Properties predicted by machine learning for possibly hypothetical materials.

Calculations on amorphous tungsten-tin-tellurium (20 at.% W, 13 at.% Sn and 67 at.% Te) with ML-r²SCAN+rVV10 (remark: a learned potential made the glass) yield a mass density of 6.69 g/cm³. With ML-r²SCAN+rVV10, we obtain for amorphous Si78Al13Ba9 oxynitride with 44% N (remark: a learned potential made the glass) a mass density of 3.08 g/cm³. Calculations on amorphous Ga21Si22Ge8Se49 with ML-r²SCAN+rVV10 (remark: a learned potential made the glass) yield a mass density of 4.20 g/cm³. With ML-r²SCAN, we obtain for amorphous Si61Zr33Mo6 (remark: a learned potential made the glass) a mass density of 5.31 g/cm³. With ML-r²SCAN+rVV10, we obtain for amorphous In14.5Sn11.2Ge7.1Zn4.5O62.8 (remark: a learned potential made the glass) a mass density of 6.24 g/cm³. With ML-r²SCAN+rVV10, we obtain for amorphous silicon-arsenic-selenium-sulfur (7 at.% Si, 28 at.% As, 59 at.% Se and 6 at.% S) (remark: a learned potential made the glass) a mass density of 4.02 g/cm³. With ML-r²SCAN+rVV10, we obtain for amorphous Hf17.5Ti6.5Ta5.8Zr2.6O67.6 (remark: a learned potential made the glass) a mass density of 7.88 g/cm³. Calculations on amorphous germanium-arsenic-tellurium (20 at.% Ge, 49 at.% As and 31 at.% Te) with ML-r²SCAN+rVV10 (remark: a learned potential made the glass) yield a mass density of 5.13 g/cm³. Calculations on amorphous B66Si34 oxynitride with 47% N with ML-r²SCAN+rVV10 (remark: a learned potential made the glass) yield a mass density of 2.17 g/cm³. With ML-r²SCAN+rVV10, we obtain for amorphous Nb18.9W8.5O72.6 (remark: a learned potential made the glass) a mass density of 4.33 g/cm³. With ML-r²SCAN+rVV10, we obtain for amorphous Si60Ge40 oxide (remark: a learned potential made the glass) a mass density of 2.79 g/cm³. Calculations on amorphous Ge83Zr17 oxide with ML-r²SCAN+rVV10 (remark: a learned potential made the glass) yield a mass density of 3.95 g/cm³. With ML-r²SCAN+rVV10, we obtain for amorphous indium-germanium-selenium (13 at.% In, 29 at.% Ge and 58 at.% Se) (remark: a learned potential made the glass) a mass density of 4.89 g/cm³. Calculations on amorphous La32.1Si6.6O61.3 with ML-r²SCAN+rVV10 (remark: a learned potential made the glass) yield a mass density of 5.82 g/cm³. With ML-r²SCAN+rVV10, we obtain for amorphous Ge68Co32 oxide (remark: a learned potential made the glass) a mass density of 4.11 g/cm³. Calculations on amorphous Ti72B28 oxide with ML-r²SCAN+rVV10 (remark: a learned potential made the glass) yield a mass density of 3.43 g/cm³.